monoclinic V8ZnMg3O16 (C2)
functional: ML-r²SCAN+U
shear modulus: 67 GPa

amorphous Bi11S86Te3
functional: ML-r²SCAN+rVV10
remark: a learned potential made the glass
formation energy: 0.06 eV/atom

LaMgCoSiPd4 (I4/mmm), (112) surface
functional: ML-RPBE
adsorption energy of C by RPBE: 2.59 eV

interface of InAsP (P fraction 0.125) with CdS (substrate: GaAs(001))
functional: ML-HSE06+SOC
remark: this method failed a lab check
electron barrier from the first layer into the second: 0.05 eV

triclinic Nb2HfO7 (P-1)
functional: ML-r²SCAN+rVV10
bulk modulus: 138 GPa

film of Ir (001) on AlF3 (11−20)
functional: ML-r²SCAN+rVV10
remark: this method failed a lab check
work of separation: 0.33 J/m²

AlAs0.625Sb0.375/InAs0.1875P0.8125 on In0.375Ga0.625As(001)
functional: ML-HSE06+SOC
remark: this method failed a lab check
electron barrier from the first layer into the second: -0.59 eV

triclinic C12H12Cu2N2O10 (P-1), (011) slab
functional: ML-r²SCAN
surface energy: 0.17 J/m2